Estimates, from a fitted model

# ML-estimated band-gap energy [electronvolts]; ML-estimated melting point [K]
Y4Tl6I4O7: 3.01 1300
Sr2ZnSbN: 1.04 1400
Au2Mn2O7 (Fd-3m, No. 227): 1.25 1200
BaNd2Cu16Ge3S18: 1.81 1300
GaAs0.84Sb0.16: 1.01 1300
Ce0.7La0.3CrTe3: 0.10 1500
CuInS1.62Se0.38: 1.35 1300
InHg4As0.56Cl5.44: 2.74 560
Gd4Zr(SeO)4: 1.26 2000
BaRh2(P2O7)2 (P-1, No. 2): 2.50 1300
Rb3Li9(PS4)4: 3.68 1000
Zr0.95Ti0.05O2 (P42/mnm, No. 136): 4.69 2700
CsInPb6I8O16: 2.68 990
BeNaAsO4: 5.52 1400
LaTi0.97Al0.03O3: 0.18 2400
CuBiSe0.1S0.9Cl2: 1.28 800
Gd2Ti1.96Ir0.04S2O5: 1.82 1900
ZnCdAl4Se8: 3.13 1400
Ca3IO10P3: 6.06 1500
MoS0.12Se1.88: 1.53 1500
Rb3CrPb6N6: 0.74 950
SrCu1.75Si0.2P1.8: 1.38 1500
Si0.6Sn0.4 (Fd-3m, No. 227): 0.79 1000
SiV4S8: 0.47 1600
Mg2.9Zn0.1B2O6: 7.07 1700
Ag3SeH: 0.99 840
Sc0.6Al0.4N: 2.66 2400
Cu2.1Zn1.04Sn0.53Ge0.0129Si0.4171Se4: 1.35 1200
C1.75Se5.25H5IO2: 2.52 440
Na3BH6: 5.37 680
BaSc1.7B0.3O4: 5.07 2000
ScCsCdS3: 2.78 1400